ML-r2SCAN meta-GGA gives a dilute As solute in Ru (space group P6/mmm) a heat of solution with respect to the pure elemental solute of 0.71 eV.
ML-r2SCAN meta-GGA gives a single chromium impurity atom in ω-Ti a heat of solution with respect to the pure elemental solute of 0.61 eV.